compound, space group, case, functional, remark, result
BeAlVO4, P4_122, -, ML-HSE06 hybrid DFT, -, estimated electronic band gap 3.0 eV
As5Si4Te, I4/m, -, ML-r2SCAN meta-GGA, -, room-temperature resistivity 32 uOhm cm
Ir, Fm-3m, dilute solid solution of iron, ML-r2SCAN meta-GGA, -, solution energy E_sol (elemental solute reference) -0.4 eV
NaBiTe3As2Se2, P1, -, ML-r2SCAN meta-GGA, -, optical dielectric constant calculated with r2SCAN 17
Na4PbGe2Te6, C2, -, "ML-HSE06 with spin-orbit coupling where it matters, over all directions", -, conduction-band effective mass 0.4 m0
amorphous Sn36Ga36Zn28 oxide, -, -, ML-r2SCAN+rVV10, a learned potential made the glass, density ρ 6.0 g/cm³
SrPbHf2O6, R3, -, ML-r2SCAN meta-GGA, -, hole effective mass m_h* 1.9 m0
CuPd (110) on AlPO4 (10−12) (berlinite structure), -, -, ML-r2SCAN+rVV10 with HSE06 band edges, -, n-type barrier height 3.2 eV
non-crystalline 39.9La2O3-60.1SiO2 (mol%), -, -, ML-r2SCAN meta-GGA, a learned potential made the glass, E_form -3.4 eV atom⁻¹
Sr4WN4Br2, P2_1/m, "(001) face, from the bulk band edges", ML-r2SCAN+rVV10, -, valence band maximum below the vacuum level 4.1 eV
Mn2ZrS6, P-3m1, N_S, ML-r2SCAN with HSE06 band edges, further charges may be stable, (0/-) defect level above the top of the valence band 0.1 eV
Rb3GdI6, C2/m, (130) face, ML-r2SCAN meta-GGA, -, surface energy per unit area 0.1 J/m^2